Values estimated by a neural network for real and hypothetical materials:

Formula, Symmetry, System, Method, Ionization potential [eV]
TiCuO3, R-3c, "(10-17) surface, from the bulk band edges", ML-DFT-r2SCAN, 6.3